ML-r2SCAN gives monoclinic Nb₆Pb₅ intermetallic (space group #12) a Debye temperature from the mean phonon frequency of 237 K.
ML-r2SCAN+U+rVV10 and HSE06 gives tetragonal Cs₃MnCl₅ (cesium manganese chloride) (space group #140) a maximum IR mode intensity of 270 km/mol.